Properties predicted by machine learning (not calculations).

We ran ML-r²SCAN on lead titanium tin oxide (PbTi2SnO6) (space group R3) and found that its electronic contribution to the dielectric constant is 5.9.
We ran ML-HSE06 on CaTaAsO6 (space group Pna21) and found that its electronic contribution to the dielectric constant is 4.0.
When Cs2Mg3InTe5Se2 (space group P21/c) is calculated with ML-r²SCAN, the electronic contribution to the dielectric constant is 5.1.
We ran ML-HSE06 on Sr3SeS2 (space group Immm) and found that its electronic contribution to the dielectric constant is 4.4.
We ran ML-r²SCAN on H41C33NO5 (space group Cc) and found that its ion-clamped dielectric constant (r²SCAN) is 2.6.
We ran ML-r²SCAN on potassium iron molybdenum oxide (K3FeMo2O9) (space group Cmcm) and found that its electronic contribution to the dielectric constant is 3.3.
When ordered Ba0.8Ca0.2S (space group R-3m) is calculated with ML-HSE06, the electronic contribution to the dielectric constant is 4.4.
We ran ML-r²SCAN on Ga2HfTaN5 (space group Pmn21) and found that its ion-clamped dielectric constant (r²SCAN) is 7.2.
We ran ML-HSE06 on lanthanum sodium gold oxide (LaNa2AuO2) (space group Pnnm) and found that its electronic contribution to the dielectric constant is 5.1.
When MnTiO4 (space group I-4m2) is calculated with ML-r²SCAN, the electronic contribution to the dielectric constant is 7.5.
When cesium cerium selenide (CsCeSe2) (space group R3) is calculated with ML-r²SCAN+rVV10 and HSE06, the electronic contribution to the dielectric constant is 4.5.
We ran ML-r²SCAN on barium gadolinium silver oxide (BaGdAgO3) (space group P21/m) and found that its electronic contribution to the dielectric constant is 4.2.
When cesium rubidium vanadium oxide (CsRb4VO6) (space group P21) is calculated with ML-r²SCAN, the ion-clamped dielectric constant (r²SCAN) is 2.8.
We ran ML-r²SCAN and r²SCAN+rVV10 on SnGe7F16 (space group P2/c) and found that its electronic contribution to the dielectric constant is 3.0.
We ran ML-HSE06 on AlGeAsO6 (space group P42nm) and found that its electronic contribution to the dielectric constant is 3.7.
When SrRuO4 (space group I41/amd) is calculated with ML-r²SCAN and HSE06, the electronic contribution to the dielectric constant is 3.3.
When stannite Ag2CdSnSe4 is calculated with ML-r²SCAN and r²SCAN+rVV10, the electronic contribution to the dielectric constant is 9.
We ran ML-HSE06 on silver aluminum oxide (AgAl2O4) (space group P21/m) and found that its electronic contribution to the dielectric constant is 4.8.
When lithium hexatitanate (space group C2/m) is calculated with ML-r²SCAN, the electronic contribution to the dielectric constant is 4.7.
We ran ML-r²SCAN on HfZn3Cd3Ag12Ge7S28 (space group C2/m) and found that its ion-clamped dielectric constant (r²SCAN) is 6.5.
When Ba2Nd2TlBiO10 (space group P-1) is calculated with ML-HSE06, the electronic contribution to the dielectric constant is 4.2.
When B6O3N4 (space group P63/m) is calculated with ML-r²SCAN+U, the electronic contribution to the dielectric constant is 3.1.
When magnesium nitride (space group R-3m) is calculated with ML-r²SCAN, the electronic contribution to the dielectric constant is 5.2.
When Na4Ga3Ge3O12Cl (space group Cmc21) is calculated with ML-HSE06, the electronic contribution to the dielectric constant is 2.5.